Surrogate-model predictions for possibly hypothetical materials (not first-principles results).

PtNb₃Ga₂B₂ (No. 156) by ML-DFT (r2SCAN) -> plasma frequency 3.56 eV
melt-quenched amorphous 60ZnO-40ZrO₂ (mol%) by ML-r²SCAN with HSE06's shift (remark: a learned potential made the glass; this method failed a lab check) -> estimated Tauc gap 4.15 eV
Sr₂Mg₃Zn₈Al₆ (No. 166) by ML-DFT (r2SCAN) -> resistivity at 300 K 19.6 μΩ cm
P63/mmc NiAs(10-10) on P-3m1 La2O2S(01-11) by ML-r²SCAN+rVV10 with HSE06 band edges (remark: this method failed a lab check) -> electron barrier 2.10 eV
melt-quenched amorphous 65.8HfO₂-31.5Al₂O₃-2.7Ta₂O₅ (mol%) by ML-r²SCAN+rVV10 (remark: a learned potential made the glass) -> Young's modulus 153 GPa
a-Fe₇₁P₁₁W₁₂Co₆ by ML-DFT (r2SCAN) (remark: a learned potential made the glass) -> formation energy 0.08 eV/atom
Ca2Mn(BO3)2 (P-1) by ML-hybrid DFT (HSE06) -> estimated band gap 4.80 eV
AgFeCl₃ (No. 148) by ML-DFT (r2SCAN) -> bulk modulus 35.7 GPa